Rough figures, taken from calculations and perturbed at random.

The entry for Sb for Si in plane 2 (site 1, with 4 Si as neighbours) at a contact of amorphous Pt0.50Si0.50 on Si, sample 4 records the approximate r²SCAN (VASP, relaxed, cells: 2, spin orbit: False) segregation energy from the bulk as -1.25 eV.
Approximate HSE06+SOC | substitutional Sn on Si site 2 (4 Si neighbors) in layer 4 of the a-Ti0.33(Si,Ge)0.67/Si0.5Ge0.5 contact (sample 3) | segregation energy from the bulk | 0.3 eV
This section concerns sample 26 of the contact of amorphous Ti0.50Si0.50 on silicon with Si replaced by Ga at plane 3, site 1 (4 Si neighbours), whose segregation energy from the bulk in approximate r²SCAN (Ansatz, on VASP's structure) is about -1.04 eV.
As for substitutional As on Si site 8 (7 Ti and 1 Si neighbors) in the film of the amorphous Ti0.50Si0.50/Si contact (sample 1), the segregation energy from the bulk with approximate HSE06+SOC comes out at about -1.38 eV.
In the case of substitutional As on Si site 9 (6 Ti and 3 Si neighbors) in the film of the amorphous Ti0.50Si0.50/Si contact (sample 1), the segregation energy from the bulk from approximate HSE06 (Ansatz, unrelaxed, k points: 2) is about -0.85 eV.
Our approximate HSE06+SOC estimate of the segregation energy from the bulk for substitutional In on Si site 1 (6 Ti and 2 Si neighbors) in the film of the amorphous Ti0.50Si0.50/Si contact (sample 11) is about -1.1 eV.
